Machine-learning estimates, not calculations

1. diamond cubic Si, Cr interstitial complexed with interstitial Si (Crᵢ–Siᵢ): ML-HSE06 (remark: shallow levels aren't counted) trap level E_t − E_v (+1/+2) 0.07 eV
2. monoclinic HfO2 (P21/c), Ca on Hf's site next to interstitial Fe: surrogate HSE06 (remark: shallow levels aren't counted) trap level E_t − E_v (0/+1) 2.45 eV
3. corundum (Al₂O₃), Sn substituting for Al complexed with a Na interstitial (Sn_Al–Naᵢ): ML-predicted HSE06 (remark: shallow levels aren't counted) trap level E_t − E_v (−2/0) 7.54 eV
4. 4H-SiC (P6₃mc), Br substituting for C complexed with Se substituting for Si (Br_C–Se_Si): ML-predicted HSE06 (remark: shallow levels aren't counted) trap level E_t − E_v (+2/+3) 1.59 eV
5. alpha-quartz SiO₂, Na substituting for Si complexed with Zr substituting for Si (Na_Si–Zr_Si): estimated HSE06 (remark: shallow levels aren't counted) trap level E_t − E_v (−3/−2) 4.25 eV
6. monoclinic ZrO₂ (P2₁/c), Ba substituting for Zr complexed with F substituting for O (Ba_Zr–F_O): surrogate HSE06 (remark: shallow levels aren't counted) trap level E_t − E_v (+1/+2) 0.51 eV